These calculated values have been blurred a little, so none is exact

With approximate DFT-HSE06, we obtain for a vacancy of N next to a vacancy of Si in beta-Si3N4 in P63/m a (+2/+1) double donor level below the conduction band of 5.62 eV.
Calculations on the Na-N pair (Na$_{Mg}$–N$_{O}$) in B1 magnesium monoxide with approximate DFT-HSE06 yield a (+3/0) transition level below the conduction band of 6.07 eV.
Calculations on Bi on Si's site next to C on Si's site in diamond cubic Si in Fd-3m with approximate DFT-HSE06 yield a (0/−1) acceptor level below the conduction band of 0.18 eV.
Calculations on the Mg-Mg pair (Mg$_{B}$–Mg$_{B}$) in zinc-blende boron nitride with approximate DFT-HSE06 yield a (0/−1) acceptor level below the conduction band of 5.31 eV.
Calculations on C on Si's site next to Mg on Si's site in α-quartz SiO2 in P3221 with approximate DFT-HSE06 (remark: C_Si–Mg_Si can rearrange into a lower defect) yield a (0/−1) acceptor level below the conduction band of 5.47 eV.
Calculations on As on N's site next to Sc on Ga's site in wurtzite GaN in P63mc with approximate DFT-HSE06 yield a (+2/+1) double donor level below the conduction band of 3.55 eV.
With approximate DFT-HSE06, we obtain for the F-C pair (F$_{O}$–C$_{O}$) in HfZrO$_{4}$ (hafnium zirconate) in Pc (chemically ordered alloy) a (−2/−3) triple acceptor level below the conduction band of 0.38 eV.
Calculations on the Zr-W pair (Zr$_{Hf}$–W$_{Hf}$) in monoclinic hafnium(IV) oxide with approximate DFT-HSE06 yield a (0/−1) acceptor level below the conduction band of 1.07 eV.